Estimates from a network trained on simulations for materials that may not exist (not first-principles results):

amorphous Ti48Ga22Te30; ML-r2SCAN+rVV10 (remark: a learned potential made the glass); Young's modulus: 68 GPa
monoclinic lanthanum diphosphide (P2$_{1}$/c), Si-for-P substitution (Si$_{\mathrm{P}}$); ML-r2SCAN+rVV10 with HSE06 band edges (remark: further charges may be stable); (0/−1) level relative to the valence band maximum: 0.37 eV